| formula | space group | method | absorptive part of the interband relative permittivity at 0.5 eV |
|---|---|---|---|
| Cu₂₀Ge₃PN₈ | No. 216 | ML-r2SCAN | 21.6 |
| Pd₅RuZr₂ | No. 55 | ML-r2SCAN | 29.6 |
| Pt₄NiFe₃Mn₂ | No. 123 | ML-r2SCAN | 40.4 |
| Sc4Rh2PdGa | R-3m | ML-r2SCAN | 89 |
| Ti4SiSn | P4/mcc | ML-r2SCAN | 51 |
| SnMg₃ | No. 223 | ML-r2SCAN | 53 |
| Pt5LiSi | P4/mmm | ML-r2SCAN | 60 |
| Sn₄Au₃MgLa₂ | No. 67 | ML-r2SCAN | 51 |
| Zr₂Cu₄Te₆P₂Pd | No. 38 | ML-r2SCAN | 30.6 |
| Pt₃Al₂Ca₃ | No. 193 | ML-r2SCAN | 70 |
| Ag₇YAs₂ | No. 139 | ML-r2SCAN | 36.2 |
| CuLaBaSi₃ | No. 69 | ML-r2SCAN | 22.5 |